These calculated values have been blurred a little, so none is exact

{"formula": "quartz (SiO2)", "sg": "P3221", "case": "nearest-neighbour configuration of the Zr-on-Si substitution and one C atom in place of a host O atom", "xc": "approximate HSE06", "remark": "C_O–Zr_Si(-1) has rearranged away from the named sites", "reaction energy gain for C_O(-1) + Zr_Si(0) → C_O–Zr_Si(-1) [eV]": -0.4}
{"formula": "β-Ga2O3", "sg": "C2/m", "case": "C_O-Fe_Ga pair", "xc": "approximate HSE06", "energy lowering upon pairing, C_O(+3) + Fe_Ga(0) → C_O–Fe_Ga(+3) [eV]": 0.38}
{"formula": "monoclinic HfO2", "case": "Zr replacing a Hf atom next to the O vacancy", "xc": "approximate HSE06", "stabilization energy of the pair in Zr_Hf(-1) + v_O(-1) → Zr_Hf–v_O(-2) [eV]": 0.34}
{"formula": "wurtzite AlN", "case": "Be on Al's site next to a vacancy of N", "xc": "approximate HSE06", "remark": "at or just beyond a band edge in HSE06", "transition level above valence band (-1/-2) [eV]": 5.52}